Estimates, from a fitted model

Columns: ML-estimated volume per atom [Å^3]; ML-estimated bulk modulus [gigapascals]; ML-estimated point of fusion [kelvin]
trigonal Ga₂Pt₄Ba₃O₁₄ (P321) 14.1 108 1599
SbH4I0.18NCl5.82 (C2/c) 19.8 11.3 359
NbCo₂B₂ 9.8 278 1997
Sc₇Sb₂F₁₂ 15.1 74 1497
Ca₅Cl₆O₄Si 19.4 50.0 1350
Lu8Sb2S15 23 62 1627
CsPrNa0.08Ag1.92Se3 28 34.3 1218
triclinic C₉H₄Br₃NaO (P1̄) 14.9 11.3 581
iridium diboride 9.1 311 1765
KCoP₅O₁₀ 14.1 34.9 878
TlCrAgSbTe₅ 29 34.8 806
Rb₂NaScBr₆ 33 17.0 943
Ni2Ge 11.6 178 1310
CsGeN3O7 14.8 27.5 615
Zn₂TiPtN₄ 11.5 175 1546
H₂C₄ClBrN₂ 14.7 10.2 472
Ba₂SbAu 35 33.6 1439
Si2AsH8NO4 10.6 18.2 532
Cs₂WMo₃O₁₂ 16.7 47.2 1140
ZrTi₂Ge₃N₂O₉ 12.1 147 1630
Ba₃Bi₂I₄O₁₆ 17.5 46.3 1155
Rb₂NaBiMo₃O₁₂ 16.9 36.8 1098
Ce4In8Ir7 21 119 1639
CuMgZnF₆ 11.3 85 1201